Surrogate-model predictions

Crystal, Functional, Remark, Ideal work of separation [J m-2]
V(110)/C40-structured VSi2(11−21), ML-predicted r²SCAN+rVV10, "this method has passed no lab check, and failed one on pairs that react", 4.59
Pn-3m SiC2N4(110) on Cmce KO(110), ML-predicted r²SCAN+rVV10, -, 0.6
film of BaH2(001) on Y2SiO5(10-1), ML-predicted r²SCAN+rVV10, -, 1.01
film of hexagonal YSi2(10-11) on NaCl(100), ML-predicted r²SCAN+rVV10, this method failed a lab check: work of separation, 0.38
film of Th(100) on PtGe2(110), ML-predicted r²SCAN+rVV10, -, 2.84
Fm-3m ThP(100) on I41/amd Mo2N(100), ML-predicted r²SCAN+rVV10, -, 2.39
Sb(0001)/TiSi2(010) (C49 type), ML-predicted r²SCAN+rVV10, "this method has passed no lab check, and failed one on pairs that react", 0.96
P-1 Nb2Se9(001) on I-42d CdGeAs2(100), ML-predicted r²SCAN+rVV10, -, 0.45
film of NiO(100) on LaSF(001), ML-predicted r²SCAN+rVV10, -, 0.7
Pnma Sb2S3(101) on Pm-3m SrTiO3(110), ML-predicted r²SCAN+rVV10, -, 0.6
film of MgCl2(0001) on ilmenite-type CaSnO3(0001), ML-predicted r²SCAN+rVV10, -, 0.29
Fm-3m HfN(100) on P4/mmm TiAl(001), ML-predicted r²SCAN+rVV10, -, 3.32
P63/mmc MgMoN2(0001) on I-42m NiSi3P4(102), ML-predicted r²SCAN+rVV10, -, 1.83
film of TiGa3(001) on ZrNi3(10-10), ML-predicted r²SCAN+rVV10, -, 3.98
film of ZrRu(111) on LaS(100), ML-predicted r²SCAN+rVV10, -, 2.61
film of CoAl(100) on PdAs2(100), ML-predicted r²SCAN+rVV10, -, 3.47
film of Fe(111) on ThOTe(001), ML-predicted r²SCAN+rVV10, this method failed a lab check: work of separation, 1.14
Al3Sc(111)/N-terminated ε-Fe2N-structured Ta2N(11−21), ML-predicted r²SCAN+rVV10, "this method has passed no lab check, and failed one on pairs that react", 2.39
film of monoclinic MoO2(100) on RbErS2(10-14), ML-predicted r²SCAN+rVV10, this method failed a lab check: work of separation, 0.88
P6/mmm AlB2(0001) on C2/m Ni3Sn4(100), ML-predicted r²SCAN+rVV10, -, 2.92
film of Ni3Sn4(001) on MoSi2(001), ML-predicted r²SCAN+rVV10, -, 2.29
film of Nb3Pt(110) on K2Se(110), ML-predicted r²SCAN+rVV10, this method failed a lab check: work of separation, 1.26
film of Co2FeAl(111) on Hf5Al3N(0001), ML-predicted r²SCAN+rVV10, -, 4.6
film of VRh3(100) on Pd7Se2(001), ML-predicted r²SCAN+rVV10, -, 4.03
film of HfRu(100) on Rh(100), ML-predicted r²SCAN+rVV10, -, 5.88
film of Ta2N(0001) on Ba3Nb2O8(0001), ML-predicted r²SCAN+rVV10, this method failed a lab check: work of separation, 0.71
NiAl(110) on BaWO4(001) (scheelite structure), ML-predicted r²SCAN+rVV10, this method failed a lab check: a work of adhesion's change between two substrates, 0.58
film of rhombohedral Ga2O3(01-12) on MgGeN2(010), ML-predicted r²SCAN+rVV10, -, 3.17
Pm-3m Ba3SnO(111) on R-3m CdCl2(0001), ML-predicted r²SCAN+rVV10, this method failed a lab check: work of separation, 1.16
film of WC(10-10) on Mg2GeO4(110), ML-predicted r²SCAN+rVV10, this method failed a lab check: work of separation, 1.37
film of Pd(111) on Ag(111), ML-predicted r²SCAN+rVV10, -, 3
Pm-3m SrMg(100) on P42/mnm MgTa2O6(100), ML-predicted r²SCAN+rVV10, this method failed a lab check: work of separation, 1.33